## La8C8Cl5(001) (P2_1/c)
ML-PBEsol results
vacuum work function: 2.88 eV